Within ML-PBEsol, hexagonal Ga2Zr7Ge5C21 [No. 191] is found to have a shear elastic modulus of 99 GPa.

monoclinic ZnCaAs7P7 [No. 6] was studied in ML-r2SCAN, where its effective mass (holes) equals 0.8 m₀.

Within ML-r2SCAN+rVV10, R-3m NaLuS2(10-11) on Fm-3m NiSi2(111) (remark: this method failed a lab check) is found to have an ideal work of separation of 0.8 J/m².

Within an ML model of the study of adsorption in HSE06+D4 (starting from r2SCAN+rVV10's structures), the (100) surface plane of tetragonal CdCu2Ge5S12 [No. 82] is found to have an E_ads(S) from HSE06+D4 of 0.0 eV.

A dilute Sc solute in Au [Fm-3m] was studied in ML-r2SCAN, where its dissolution energy from the elemental solute equals -2.5 eV.

Within ML-r2SCAN, monoclinic Sc2Ba2Te5 [No. 12] is found to have an optical permittivity ε_opt of 7.9.

the junction between KNbO3 and Sr0.5Ba0.5TiO3, (001) orientation, at the in-plane lattice constant of SrTiO3 was studied in an ML model of a dielectric-dependent hybrid with spin–orbit coupling (remark: this method failed a lab check), where its electron barrier from the first layer into the second layer equals 0.6 eV.

Within ML-r2SCAN+rVV10, CuAu(101) on NbO(110) (niobium monoxide structure) (remark: this method failed a lab check) is found to have an ideal work of separation of 2.6 J/m².

Within ML-r2SCAN+rVV10 with HSE06 band edges, the rhombohedral TlErS2(0001)/cubic CsPbBr3(100) interface (remark: 4f levels left out) is found to have a hole barrier from the film into the substrate of 0.6 eV.

Within ML-r2SCAN+rVV10 with HSE06 band edges, the TiO2(101) (I41/amd)/rhombohedral MgPdF6(01-12) interface is found to have a hole barrier from the film into the substrate of 1.9 eV.

Within ML-r2SCAN, the (110) surface of AgGaS2 [I-42d] (from the bulk band edges) is found to have an E_vac − E_VBM of 6.0 eV.

Within ML-r2SCAN, amorphous SiO2/HfO2 with an oxide layer of 75% Ag and 25% Mo (remark: a learned potential made the glass; this method failed a lab check; the HfO2 is largely crystalline) is found to have a threshold-voltage change (ΔVTH) of -0.86 V.